According to ML-r2SCAN+rVV10 with HSE06 band edges, hexagonal SrCuAs(10-10) on top of cubic Cu3NbS4(100) has a valence offset (film less substrate) of 2.24 eV.
According to ML-r2SCAN+rVV10 with HSE06 band edges, cubic GaSb(110) on top of 4H SiC(11-20) has a valence offset (film less substrate) of 1.42 eV.